{"formula": "NbV3OF8", "sg": "P21", "xc": "ML-r²SCAN+U", "elastic stiffness constant C33 [GPa]": 112}
{"formula": "Hf3Zr3ZnSb2", "sg": "P-62m", "xc": "ML-r²SCAN", "elastic stiffness constant C33 [GPa]": 177}
{"formula": "Ra2ZrTa14Cr7S46", "sg": "Pm", "xc": "ML-r²SCAN+rVV10", "elastic stiffness constant C33 [GPa]": 63}
{"formula": "Sc6Pd5Pt", "sg": "Immm", "xc": "ML-r²SCAN", "elastic stiffness constant C33 [GPa]": 179}
{"formula": "Sc4TiO8", "sg": "C2/m", "xc": "ML-r²SCAN", "elastic stiffness constant C33 [GPa]": 284}
{"formula": "CaRhN", "sg": "P42/mmc", "xc": "ML-r²SCAN", "elastic stiffness constant C33 [GPa]": 177}
{"formula": "NiCoSe4", "sg": "P2/m", "xc": "ML-r²SCAN+rVV10", "elastic stiffness constant C33 [GPa]": 130}
{"formula": "Ti5GaSn3", "sg": "P63/mcm", "xc": "ML-r²SCAN", "elastic stiffness constant C33 [GPa]": 226}
{"formula": "Ra2LaNbO6", "sg": "C2/m", "xc": "ML-r²SCAN+U", "elastic stiffness constant C33 [GPa]": 207}
{"formula": "ordered PdNi2Ge1.5Si0.5", "sg": "P-4m2", "xc": "ML-r²SCAN", "elastic stiffness constant C33 [GPa]": 227}
{"formula": "Ge3SnV2(PO4)6", "sg": "P1", "xc": "ML-r²SCAN+U", "elastic stiffness constant C33 [GPa]": 175}
{"formula": "La16GaAs7P4N4", "sg": "P2/m", "xc": "ML-r²SCAN", "elastic stiffness constant C33 [GPa]": 122}
{"formula": "Ag2GeTe2Se", "sg": "Cmc21", "xc": "ML-r²SCAN+rVV10", "elastic stiffness constant C33 [GPa]": 73}
{"formula": "MgAlGa6", "sg": "Pm", "xc": "ML-r²SCAN", "elastic stiffness constant C33 [GPa]": 90}
{"formula": "LaIr2Mg5", "sg": "Immm", "xc": "ML-r²SCAN", "elastic stiffness constant C33 [GPa]": 101}
{"formula": "titanium trialuminide", "sg": "P21/m", "xc": "ML-r²SCAN", "elastic stiffness constant C33 [GPa]": 212}
{"formula": "KBiTe2", "sg": "R-3m", "xc": "ML-r²SCAN+rVV10", "elastic stiffness constant C33 [GPa]": 46}
{"formula": "C14H14CdV2O5S2", "sg": "C2/c", "xc": "ML-r²SCAN+rVV10", "elastic stiffness constant C33 [GPa]": 25}
{"formula": "SrAlInCu3Ag3", "sg": "Cm", "xc": "ML-r²SCAN", "elastic stiffness constant C33 [GPa]": 109}
{"formula": "Y13AsP3RhS8", "sg": "Immm", "xc": "ML-r²SCAN", "elastic stiffness constant C33 [GPa]": 157}
{"formula": "Sr12Zn2Ni5Ir", "sg": "Pmma", "xc": "ML-r²SCAN", "elastic stiffness constant C33 [GPa]": 43}
{"formula": "Ru2CoAl2B2", "sg": "Cmmm", "xc": "ML-r²SCAN", "elastic stiffness constant C33 [GPa]": 434}
{"formula": "ordered Hf10Cu2Te2.5S2.5C3", "sg": "P3m1", "xc": "ML-r²SCAN", "elastic stiffness constant C33 [GPa]": 204}
{"formula": "YCa3V2", "sg": "P63/mmc", "xc": "ML-r²SCAN", "elastic stiffness constant C33 [GPa]": 56}